Estimated by a model fitted to DFT

surrogate r2SCAN+rVV10 gives Hf3AlN(010) on a ZrRu(110) substrate a work of separation of 4.74 J/m².
surrogate r2SCAN+rVV10 predicts that I41/amd HfSiO4(110) on Pmc21 AlGaN2(100) [wurtzite (11-20)] has a work of separation of 1.21 J/m².
surrogate r2SCAN+rVV10 predicts that Pm-3m VRh3(111) on P4/mbm RbAlF4(100) (remark: this method failed a lab check: work of separation) has a work of separation of 0.51 J/m².
surrogate r2SCAN+rVV10 predicts that Hf5Si3(0001) on a Nb3Sn(111) substrate has a work of separation of 4.4 J/m².
surrogate r2SCAN+rVV10 gives Re(0001) bonded to PdSi(111) (MnP structure) (remark: this method has passed no lab check, and failed one on pairs that react) a work of separation of 3.85 J/m².
surrogate r2SCAN+rVV10 gives LaSF(001) on a Cu2ZnSiTe4(001) substrate a work of separation of 0.9 J/m².
surrogate r2SCAN+rVV10 predicts that CoGe(001) on a CaH2(011) substrate (remark: this method failed a lab check: work of separation) has a work of separation of 2.31 J/m².
surrogate r2SCAN+rVV10 gives I41/amd Sn(110) on Pm-3m Mg3NF3(100) (remark: this method failed a lab check: work of separation) a work of separation of 0.52 J/m².
surrogate r2SCAN+rVV10 gives TiAl3(001) on a HoN(100) substrate (remark: this method failed a lab check: work of separation) a work of separation of 2.02 J/m².
surrogate r2SCAN+rVV10 predicts that WSi2(110) on a Nb3Sn(100) substrate has a work of separation of 3.64 J/m².
surrogate r2SCAN+rVV10 predicts that Pm-3m HfRu(100) on Pnma BaBr2(101) (remark: this method failed a lab check: work of separation) has a work of separation of 0.85 J/m².
surrogate r2SCAN+rVV10 gives Mg2Ge(111) on a 4H SiC(10-10) substrate a work of separation of 1.7 J/m².